Estimates, from a fitted model

For each compound: ML-estimated static dielectric constant; ML-estimated rigidity [GPa]; ML-estimated total thermal conductivity [W m⁻¹ K⁻¹]; ML-estimated Debye temperature [kelvin]; ML-estimated band gap [eV]
Mg0.4V2Ni0.6O6 | 9 40.6 2.8 468 1.91
BaBF5 | 7.2 21.2 2.2 304 10.55
CaZrSi3O9 | 8 62 3.3 617 6.71
Ca12Ge17(B4O29)2 | 11 49.8 2.4 505 5.46
InGaW2SeO12 | 9 27.4 2.4 294 4.01
CaGeN2 (Pna21) | 14 62 12 514 3.72
GdHfGaTeO8 | 15 69 3.2 418 4.19
KCdPH2O5 | 7.6 22.9 1.3 349 5.00
IrCO3 | 7.5 57 13 389 2.58
CrSnC9O14 | 4.8 10.5 3.1 284 3.36
AlTe | 10 15.0 7.9 199 2.08
Y2MnIrO6 | 17 59 3.3 393 0.73
CdZrO3 (Pnma) | 36 74 3.4 468 4.09
PrSi3Ag6P7 | 17 35.7 1.3 287 0.99
Al2SnOF6 | 11 35.4 1.9 395 5.35
Co2Se3 | 19 44.6 2.6 322 0.32
TaHo0.95TiB0.05O6 | 27 78 2.1 459 3.65
NbInSnO6 (P42/mnm) | 23 87 9 524 3.67
LiSrMoO4 | 10 33.6 2.4 387 1.79
BaLa2Si3O10 | 11 43.3 1.8 417 6.65
InSi | 27 29.3 15 259 0.57
B2W3O12 | 13 40.0 5.1 345 3.52
Sc0.04Y0.96VO4 (I41/amd) | 10 52 9 476 3.75
CsZnF3 | 8 23.0 2.0 272 7.74
Sn2O3 | 11 28.5 6.1 286 2.54
K2MgPtO4 | 8 45.9 3.7 387 2.28
SrCd11P8 | 22 28.4 2.0 246 0.93
Cs3Zn2Sb3PdO13 | 10 31.1 1.3 300 2.50
Sm4Ru3O12 (P-1) | 20 71 3.0 441 0.44
CsTbH2SC2O9 | 6.8 15.2 1.2 286 6.17
Rb2CdB2O5 | 7.2 21.4 1.8 291 4.21
Ba4V2O9 | 14 29.7 1.7 314 3.51